Task: estimate the ML-r²SCAN+rVV10 result for Ge15Se22W63 glass (remark: a learned potential made the glass).
Answer: Young's modulus 115 GPa

Task: estimate the ML-r²SCAN+rVV10 with HSE06 band edges result for Na substituting for Cd in cubic MgCd7Te8 (F-43m, No. 216) (remark: further charges may be stable).
Answer: transition level above valence band (0/-1) 0.09 eV

Q: What does ML-r²SCAN+rVV10 give for KRbMgPo2 (P21/c)?
A: The mean linear thermal expansion at 300 K is 25.5 ppm/K.

Task: estimate the ML-r²SCAN+rVV10 result for orthorhombic Zr3Sb2Se (001) (Cmcm, No. 63).
Answer: work function 3.96 eV

Task: estimate the ML-r²SCAN+rVV10 with HSE06 band edges result for Fe(110) on YF3(001) (β-YF3 structure).
Answer: electron barrier 3.90 eV

Q: What does ML-HSE06 hybrid DFT give for orthorhombic K4SnO3 (Pbca, No. 61)?
A: The estimated band gap is 3.10 eV.

Q: What does ML-r²SCAN+rVV10 with HSE06 band edges give for P6_3/mmc molybdenum disulfide (0001) with a Fd-3m MgRh2O4 (111) overlayer?
A: The valence offset (film less substrate) is -0.36 eV.

Task: estimate the ML-r²SCAN+rVV10 result for P6_3/mmc carbon (0001)/P2/c scandium niobate (110) (remark: this method failed a lab check).
Answer: work of separation 0.32 J/m²

Q: What does ML-r²SCAN and HSE06 give for rhombohedral LaYO3 (R-3c, No. 167)?
A: The electronic permittivity is 3.95.

Q: What does ML-optB86b-vdW give for monoclinic Zn2InNbN4 (Pc, No. 7)?
A: The estimated band gap is 1.83 eV.

Task: estimate the ML-r²SCAN+rVV10 result for 44.2HfO2-39.5SrO-16.3Ta2O5 glass (mol%) (remark: a learned potential made the glass).
Answer: formation energy -3.45 eV/atom

Q: What does ML-r²SCAN and HSE06 give for hexagonal NdP3O9·3H2O (P-6, No. 174)?
A: The static permittivity is 6.10.

Q: What does ML-r2SCAN meta-GGA give for Bi in Mo at 550 K?
A: The free energy of segregation to grain boundaries is -1.65 eV.

Task: estimate the ML-r2SCAN meta-GGA result for orthorhombic ZrAu3 (001) (Pmmn, No. 59).
Answer: surface energy 1.31 J/m²

Task: estimate the ML-r2SCAN meta-GGA result for La and Pd on each other's sites in LaPdN (P63/mmc) (charge: 0).
Answer: energy to exchange two nearby atoms 5.27 eV

Q: What does ML-r2SCAN meta-GGA give for monoclinic Ni3IrSi4 (P2_1/m, No. 11)?
A: The estimated band gap is 0.00 eV.